Predictions of a model fitted to DFT (not first-principles results).

Within ML-r2SCAN meta-GGA, GaIrTiSc (Pmmm, No. 47) is found to have a DOS at EF of 0.594 per eV per atom.
Ca6FeMoIr4 (P4/mmm) was studied in ML-r2SCAN meta-GGA, where its DOS at EF equals 0.487 per eV per atom.
Within ML-r2SCAN meta-GGA, Ni14Hf2Ce2As9 (Pmm2, No. 25) is found to have a DOS at EF of 0.616 per eV per atom.
Within ML-r2SCAN meta-GGA, Ca4La4Ga4Ir6PdRh (C2/m) is found to have a DOS at EF of 0.425 per eV per atom.